{"compound": "amorphous Ca41Sb20Sn14Se25", "method": "ML-r2SCAN with HSE06's shift", "remark": "a learned potential made the glass; this method failed a lab check", "predicted Tauc band gap [eV]": 1.36}